Estimates for ideal, clean interfaces

At the surrogate r²SCAN+rVV10 level, Pm-3n Nb3Au(100) on P-421m AgYTe2(001) (remark: this method failed a lab check: work of separation) shows a work of separation of 1.84 J m-2.
At the surrogate r²SCAN+rVV10 level, P-3m1 Ta2C(10-10) on Pm-3n W(100) shows a work of separation of 6.8 J m-2.
According to surrogate r²SCAN+rVV10, P6/mmm YGa2(11-20) on R3m Sb2TeSe2(0001) (remark: this method failed a lab check: work of separation) has a work of separation of 0.7 J m-2.
According to surrogate r²SCAN+rVV10, MgPd(110) on Sr2PdO3(001) (remark: this method failed a lab check: work of separation) has a work of separation of 0.96 J m-2.